Machine-learning estimates, not calculations

| Formula | System | Method | Remark | Result |
|---|---|---|---|---|
| hexagonal GaN | Na on Ga's site next to interstitial Ga | surrogate HSE06 | - | binding energy of the pair in charge state +1 4.83 eV |
| 4H-SiC | P substituting for Si next to a V_C vacancy | surrogate HSE06 | shallow levels aren't counted | energy of the +2/+1 transition above the valence band top 0.97 eV |
| low quartz (SiO2) | first-neighbour pair formed by N substituting for O and Na substituting for Si | ML-predicted HSE06 | - | complex binding energy, N_O(-1) + Na_Si(-3) → N_O–Na_Si(-4) -2.38 eV |
| corundum (Al2O3) | one Si atom in place of a host Al atom in the first coordination shell of one Mn atom in place of a host Al atom | ML-estimated HSE06 | - | energy lowering upon pairing, Mn_Al(-1) + Si_Al(+1) → Mn_Al–Si_Al(0) 0.66 eV |